These calculated values have been blurred a little, so none is exact.

Turning to a C–Zn defect pair (C_O–Zn_Ga) in β-Ga2O3, the approximate DFT-HSE06 metastable triple donor level (2+/3+) above Ev amounts to about 3.59 eV.
The table lists the approximate DFT-r2SCAN metastable donor level (0/+) above Ev for In on Hf's site next to Sr on Hf's site in monoclinic HfO2 (P21/c) (remark: the host may rearrange around In_Hf–Sr_Hf(0)) as -1.0 eV.
In the approximate DFT-HSE06 description of a C–Ga defect pair (C_O–Ga_Zr) in m-ZrO2 (remark: the host may rearrange around C_O–Ga_Zr(+5); C_O–Ga_Zr(+5) may not be converged), the metastable transition level (4+/5+) above Ev is about 3.3 eV.
We report the approximate DFT-r2SCAN metastable double acceptor level (2-/-) above Ev for a La–Y defect pair (La_Zr–Y_Zr) in monoclinic ZrO2 (#14) as about 0.55 eV.
Q: What is the approximate DFT-HSE06 metastable triple donor level (2+/3+) above Ev for a N–N defect pair (N_i–N_i) in m-HfO2? A: about 0.58 eV.
In this work, the metastable triple acceptor level (3-/2-) above Ev for an In vacancy (V_In) in bixbyite In2O3 (#206) at the approximate DFT-HSE06 level is about 1.31 eV.
Modelling a N–Ti defect pair (N_O–Ti_Hf) in monoclinic HfO2 with approximate DFT-HSE06, one finds that the metastable acceptor level (-/0) above Ev is 1.57 eV.
When a N–H defect pair (N_O–H_i) in bixbyite In2O3 (#206) is treated with approximate DFT-r2SCAN, the metastable donor level (0/+) above Ev is 0.04 eV.
Estimated metastable acceptor level (-/0) above Ev for a Zr–Cu defect pair (Zr_Hf–Cu_i) in baddeleyite-type HfO2 (approximate DFT-HSE06): about 4.8 eV.
System: a Ge atom occupying an Al lattice site (Ge_Al) in sapphire (Al2O3); functional: approximate PBE0; metastable double acceptor level (2-/-) above Ev: about 8.52 eV.
Approximate DFT-r2SCAN metastable donor level (0/+) above Ev for a S–Si defect pair (S_O–Si_Hf) in m-HfO2 (remark: a level of S_O–Si_Hf may be missing): about 0.70 eV.
